Estimates, from a fitted model

For each compound: ML-estimated ion-clamped dielectric constant; ML-estimated formation enthalpy [eV/atom]; ML-estimated rigidity [GPa]
SrC2(OP)2, 3.7, -1.18, 17.7
Bi2SeCl2O11, 3.7, -0.57, 17.3
Ba2TaFe5P2O15, 3.6, -2.46, 42.7
HgH, 6.7, 0.18, 8.2
iridium fluoride IrF4, 3.8, -1.48, 16.1
PN, 5.6, -0.02, 59
vanadium nickel oxide V2NiO4, 5.4, -2.21, 57
Li2NiSn3Se8, 9, -0.62, 17.6
Ga0.19In0.81P, 9, -0.38, 36.6
FeGeF6, 2.1, -2.60, 25.6
GeSb, 19, -0.02, 23.7
calcium lanthanum bismuth oxide CaLaBiO4, 4.8, -2.71, 38.6
Fe4P12Ir, 19, -0.53, 142
barium zinc cobalt oxide Ba2Zn2Co12O22, 6.0, -1.57, 59
Er2Te2O7 (Fd-3m), 4.3, -2.48, 44.1
SiNi3TeO8, 3.8, -1.69, 79